Estimated by a model fitted to DFT

- ThSe2(001)/InS(010): ML-estimated r²SCAN+rVV10 interfacial work of separation 0.92 J m-2
- Tb(0001)/cubic ZrO2(111): ML-estimated r²SCAN+rVV10 (remark: this method failed a lab check: work of separation) interfacial work of separation 1.81 J m-2
- ScRh3(100)/CaZrO3(001): ML-estimated r²SCAN+rVV10 (remark: this method failed a lab check: work of separation) interfacial work of separation 1.72 J m-2
- Pm-3m YZn(100) on F-43m InSb(110): ML-estimated r²SCAN+rVV10 (remark: this method failed a lab check: work of separation) interfacial work of separation 1.88 J m-2